Surrogate-model predictions

Within estimated r2SCAN, interstitial Cr in the +2 charge state in Cu2O (cuprite) is found to have a migration barrier of 0.61 eV.
Within estimated r2SCAN, interstitial O [+2] in SiC (F-43m) (3C) is found to have a migration barrier of 3.35 eV.
Within estimated HSE06, migration of interstitial titanium in ZnO (P63mc) (wurtzite, charge +2) is found to have a kinetic barrier to long-range diffusion of 1.23 eV.
Ge_Cd + V_Cd complex in charge state 0 in CdTe (F-43m) (zinc-blende) was studied in ML-r2SCAN, where its hopping barrier for long-range diffusion equals 1.73 eV.
Within estimated r2SCAN, the +2 state of mobile interstitial Pd in zinc-blende InP is found to have a diffusion barrier of 0.86 eV.
Phosphorus migration by the vacancy mechanism in Y2O3 (Ia-3) (bixbyite, on O's site, paired with a vacancy of O, charge +1) was studied in ML-predicted r2SCAN, where its migration barrier equals 2.17 eV.
Si interstitial, q = +2 in anatase TiO2 was studied in ML-predicted HSE06, where its long-range migration barrier equals 1.36 eV.
N in interstitial configuration with charge +3 in HfO2 (Pca21) (polar orthorhombic) was studied in ML-r2SCAN, where its migration barrier equals 0.9 eV.